# A fitted model's guesses for real and hypothetical materials (not simulated directly)

Er2O2Se(0001)/ScVO4(101) heterojunction by ML-r2SCAN+rVV10 with HSE06 band edges (remark: 4f levels left out) → valence band lineup (film measured from the substrate) 3.05 eV
P21/c Bi2O3(010) on I-42d CuGaS2(101) by ML-r2SCAN+rVV10 with HSE06 band edges → valence band lineup (film measured from the substrate) -1.09 eV